Predictions of a model fitted to DFT for possibly hypothetical materials:

compound  method  remark  result
InP/AlAs heterostructure on a (001) Si0.75Ge0.25 substrate  ML-HSE06+SOC  this method failed a lab check  CBO (AlAs − InP) 0.18 eV
Al0.5Ga0.5As0.75P0.25/In0.5625Ga0.4375As0.9375P0.0625 on GaAs(001)  ML-HSE06+SOC  this method failed a lab check  CBO (In0.5625Ga0.4375As0.9375P0.0625 − Al0.5Ga0.5As0.75P0.25) -0.63 eV
Si0.6875Ge0.3125/Si0.125Ge0.875 heterostructure on a (110) Si substrate  ML-HSE06+SOC  this method failed a lab check  CBO (Si0.125Ge0.875 − Si0.6875Ge0.3125) 0.07 eV
In0.375Ga0.625As0.625P0.375/In0.3125Al0.6875P0.875Sb0.125 on GaAs(001)  ML-HSE06+SOC  this method failed a lab check  CBO (In0.3125Al0.6875P0.875Sb0.125 − In0.375Ga0.625As0.625P0.375) 0.18 eV
In0.25Ga0.75Sb/In0.1875Al0.8125As heterostructure on a (001) GaSb substrate  ML-HSE06+SOC  this method failed a lab check  CBO (In0.1875Al0.8125As − In0.25Ga0.75Sb) 0.06 eV
In0.25Ga0.75As0.0625Sb0.9375/InP heterostructure on a (001) CdSe0.625Te0.375 substrate  ML-HSE06+SOC  this method failed a lab check  CBO (InP − In0.25Ga0.75As0.0625Sb0.9375) -0.24 eV
MgS/Zn0.8125Cd0.1875Se heterostructure on a (001) GaP substrate  ML-HSE06+SOC  this method failed a lab check  CBO (Zn0.8125Cd0.1875Se − MgS) -0.57 eV
In0.875Ga0.125As0.8125P0.1875/Al0.0625Ga0.9375As0.4375P0.5625 heterostructure on a (001) GaAs substrate  ML-HSE06+SOC  this method failed a lab check  CBO (Al0.0625Ga0.9375As0.4375P0.5625 − In0.875Ga0.125As0.8125P0.1875) 0.75 eV
Ge/Hg0.0625Zn0.9375Se0.9375Te0.0625 on GaAs(110)  ML-HSE06+SOC  this method failed a lab check  CBO (Hg0.0625Zn0.9375Se0.9375Te0.0625 − Ge) -0.01 eV
GaSb/AlAs0.875Sb0.125 heterostructure on a (001) AlP0.75Sb0.25 substrate  ML-HSE06+SOC  this method failed a lab check  CBO (AlAs0.875Sb0.125 − GaSb) -0.14 eV
In0.9375Al0.0625P/GaSb heterostructure on a (001) InP substrate  ML-HSE06+SOC  this method failed a lab check  CBO (GaSb − In0.9375Al0.0625P) 0.47 eV
In0.5625Ga0.4375As0.5P0.5/In0.0625Al0.3125Ga0.625P heterostructure on a (001) GaAs substrate  ML-HSE06+SOC  this method failed a lab check  CBO (In0.0625Al0.3125Ga0.625P − In0.5625Ga0.4375As0.5P0.5) 0.17 eV
Al0.6875Ga0.3125As0.6875P0.3125/Al0.5625Ga0.4375P on GaAs(001)  ML-HSE06+SOC  this method failed a lab check  CBO (Al0.5625Ga0.4375P − Al0.6875Ga0.3125As0.6875P0.3125) -0.25 eV
Hg0.3125Zn0.6875Se0.375Te0.625/Zn0.6875Cd0.1875Mg0.125Se on InP(001)  ML-HSE06+SOC  this method failed a lab check  CBO (Zn0.6875Cd0.1875Mg0.125Se − Hg0.3125Zn0.6875Se0.375Te0.625) 0.19 eV
InAs0.9375P0.0625/InP0.625Sb0.375 heterostructure on a (001) GaSb substrate  ML-HSE06+SOC  this method failed a lab check  CBO (InP0.625Sb0.375 − InAs0.9375P0.0625) 0.40 eV
Si0.21875Ge0.75Sn0.03125/Ge heterostructure on a (001) AlAs0.0625P0.9375 substrate  ML-HSE06+SOC  this method failed a lab check  CBO (Ge − Si0.21875Ge0.75Sn0.03125) 0.10 eV
In0.4375Ga0.5625As0.9375Sb0.0625/In0.5625Ga0.4375As0.875P0.125 heterostructure on a (001) InP substrate  ML-HSE06+SOC  this method failed a lab check  CBO (In0.5625Ga0.4375As0.875P0.125 − In0.4375Ga0.5625As0.9375Sb0.0625) 0.03 eV
In0.4375Ga0.5625As0.125P0.875/AlAs0.875Sb0.125 on GaSb(110)  ML-HSE06+SOC  this method failed a lab check  CBO (AlAs0.875Sb0.125 − In0.4375Ga0.5625As0.125P0.875) 0.64 eV
In0.1875Ga0.8125Sb/In0.125Al0.875Sb heterostructure on a (110) GaSb substrate  ML-HSE06+SOC  this method failed a lab check  CBO (In0.125Al0.875Sb − In0.1875Ga0.8125Sb) 0.45 eV
Al0.6875Ga0.3125P0.625Sb0.375/Hg0.5Cd0.5S heterostructure on a (001) ZnTe substrate  ML-HSE06+SOC  this method failed a lab check  CBO (Hg0.5Cd0.5S − Al0.6875Ga0.3125P0.625Sb0.375) -0.92 eV
In0.9375Ga0.0625As0.3125P0.6875/Cd0.5Mg0.5S on Hg0.5Cd0.5S(001)  ML-HSE06+SOC  this method failed a lab check  CBO (Cd0.5Mg0.5S − In0.9375Ga0.0625As0.3125P0.6875) 0.45 eV
In0.875Ga0.125As/Al0.625Ga0.375As0.4375Sb0.5625 heterostructure on a (001) In0.875Al0.125As substrate  ML-HSE06+SOC  this method failed a lab check  CBO (Al0.625Ga0.375As0.4375Sb0.5625 − In0.875Ga0.125As) 1.16 eV
In0.6875Al0.3125P/Al0.875Ga0.125As heterostructure on a (001) GaAs substrate  ML-HSE06+SOC  this method failed a lab check  CBO (Al0.875Ga0.125As − In0.6875Al0.3125P) -0.08 eV
In0.1875Al0.0625Ga0.75As/Si heterostructure on a (001) Si0.875Ge0.125 substrate  ML-HSE06+SOC  this method failed a lab check  CBO (Si − In0.1875Al0.0625Ga0.75As) -0.33 eV
In0.75Al0.25As/In0.3125Al0.125Ga0.5625As0.25Sb0.75 heterostructure on a (001) In0.125Al0.875Sb substrate  ML-HSE06+SOC  this method failed a lab check  CBO (In0.3125Al0.125Ga0.5625As0.25Sb0.75 − In0.75Al0.25As) 0.33 eV
InAs/In0.125Ga0.875P heterostructure on a (001) GaAs0.1875P0.8125 substrate  ML-HSE06+SOC  this method failed a lab check  CBO (In0.125Ga0.875P − InAs) 0.95 eV
InAs0.8125Sb0.1875/InAs0.5P0.5 heterostructure on a (001) GaSb substrate  ML-HSE06+SOC  this method failed a lab check  CBO (InAs0.5P0.5 − InAs0.8125Sb0.1875) 0.20 eV
CdTe/Cd0.6875Mg0.3125Te heterostructure on a (110) InSb substrate  ML-HSE06+SOC  this method failed a lab check  CBO (Cd0.6875Mg0.3125Te − CdTe) 0.27 eV
Hg0.1875Cd0.8125Se/GaSb heterostructure on a (001) GaSb substrate  ML-HSE06+SOC  this method failed a lab check  CBO (GaSb − Hg0.1875Cd0.8125Se) 0.81 eV
Si0.125Ge0.875/In0.875Al0.125P on GaAs(001)  ML-HSE06+SOC  this method failed a lab check  CBO (In0.875Al0.125P − Si0.125Ge0.875) 0.04 eV
Zn0.3125Cd0.125Mg0.5625S0.4375Se0.5625/GaAs0.0625Sb0.9375 heterostructure on a (001) InAs substrate  ML-HSE06+SOC  this method failed a lab check  CBO (GaAs0.0625Sb0.9375 − Zn0.3125Cd0.125Mg0.5625S0.4375Se0.5625) -0.03 eV
In0.5Ga0.5As0.9375Sb0.0625/In0.375Ga0.625As on InP(001)  ML-HSE06+SOC  this method failed a lab check  CBO (In0.375Ga0.625As − In0.5Ga0.5As0.9375Sb0.0625) 0.01 eV